Estimates from a network trained on simulations (not first-principles results).

Q: What does ML-r²SCAN give for Pd and O on each other's sites in O2Pd21B6 [Fm-3m] (charge: 0)?
A: The energy to exchange two nearby atoms is 2.09 eV.

Q: What does ML-r²SCAN give for paired Np-on-Ge and Ge-on-Np antisites in Np2TaGe7 [Pm-3m, #221] (charge: 0)?
A: The energy to exchange two nearby atoms is 2.57 eV.

Task: estimate the ML-r²SCAN result for Sn and Pt on each other's sites in IrPtSn4 [P4/mmm] (charge: 0).
Answer: energy to exchange two nearby atoms 2.24 eV

Task: estimate the ML-r²SCAN result for Hf and As on each other's sites in HfAsTe [Immm] (charge: 0).
Answer: energy to exchange two nearby atoms 4.19 eV

Task: estimate the ML-r2SCAN+rVV10 result for paired La-on-S and S-on-La antisites in La2AuS4 [P2_1/c, #14] (charge: 0).
Answer: energy to exchange two nearby atoms 6.00 eV

Task: estimate the ML-r²SCAN result for Fe and Bi on each other's sites in Fe3Bi2 [R-3m] (charge: 0).
Answer: energy to exchange two nearby atoms 2.40 eV

Q: What does ML-r²SCAN give for paired Re-on-Sb and Sb-on-Re antisites in Re2Ga3Sb [P-3m1, #164] (charge: 0)?
A: The energy to exchange two nearby atoms is 2.80 eV.

Q: What does ML-r2SCAN+U give for paired Ca-on-Mn and Mn-on-Ca antisites in perovskite calcium manganite [Pnma, #62] (charge: 0)?
A: The energy to exchange two nearby atoms is 4.01 eV.

Q: What does ML-r²SCAN give for paired V-on-W and W-on-V antisites in VW5Mo4 [P4/mmm, #123] (charge: 0)?
A: The energy to exchange two nearby atoms is -0.20 eV.

Task: estimate the ML-r²SCAN result for Cu and Nb on each other's sites in Nb7Cu6 [R-3m] (charge: 0).
Answer: energy to exchange two nearby atoms 0.74 eV

Task: estimate the ML-r2SCAN+rVV10 result for paired Mg-on-Pt and Pt-on-Mg antisites in La2Mg4In3Bi5Pt [P3m1, #156] (charge: 0).
Answer: energy to exchange two nearby atoms 1.85 eV

Q: What does ML-r²SCAN give for N and Zr on each other's sites in Zr2N [P4/mmm] (charge: 0)?
A: The energy to exchange two nearby atoms is 10.32 eV.

Task: estimate the ML-r²SCAN result for Zn and Tl on each other's sites in Sr4ZnTl3 [P4/mmm] (charge: 0).
Answer: energy to exchange two nearby atoms 0.11 eV

Task: estimate the ML-r²SCAN result for paired Pt-on-Au and Au-on-Pt antisites in PtAu2MoO6 [P2/c, #13] (charge: 0).
Answer: energy to exchange two nearby atoms 1.84 eV

Q: What does ML-r²SCAN give for paired C-on-Sn and Sn-on-C antisites in rock-salt tin carbide (charge: 0)?
A: The energy to exchange two nearby atoms is 4.76 eV.

Q: What does ML-r²SCAN give for paired Ir-on-Ba and Ba-on-Ir antisites in Ba3IrN3 [P6_3/m, #176] (charge: 0)?
A: The energy to exchange two nearby atoms is 5.08 eV.